Estimates, from a fitted model

In addition, the ML-estimated out-of-plane lattice constant of FeBiTeO6 [P-3] is 11.96 Å.
In what follows, the ML-estimated electrical resistivity of GdLu3B (Pm-3m) is taken as 250 μΩ·cm.
At room temperature, Ag2.4Tl1.6SnTe3 has an ML-estimated band gap E_g of 0.73 eV.
In the case of PrSbSe2S, the room-temperature ML-estimated thermal conductivity k is 0.396 W/m·K.
Hint: NaLu7Te11 has an ML-estimated band gap of 1.56 electron volts.
The accepted ML-estimated band gap of N2TeSeSCl1.95O0.05 is 2.04 electron volts.
The ML-estimated static dielectric constant of La1.79Y0.21O3 (Ia-3) is 15.2.
Ca6In7Li3O21Sr3, ML-estimated band-gap energy: 4.21 electron volts (RT)
Does anyone have the ML-estimated lattice parameter a of Ag2ZnGe [P6_3/mmc] handy?
It's 5.23 Å.
RbMn2IO8 has a room-temperature ML-estimated zero-frequency dielectric constant of 6.7.
In EuY3P12Ru10, ML-estimated Debye temperature is 360 K.
Likewise, V21S8 possesses an ML-estimated enthalpy of formation of -0.62 eV/atom.
Likewise, Sr3ZrRu2O9 possesses an ML-estimated static dielectric constant of 37.6.
We take the ML-estimated thermal conductivity κ of P6_3mc Mg0.1Zn0.9Se to be 3.34 W/(m K).
Per our discussion, NbAs0.3P0.7O has an ML-estimated band-gap energy of 1.17 eV.
P6_3/mmc Tm10MnAl3 / ML-estimated Debye temperature Θ_D / 205 kelvin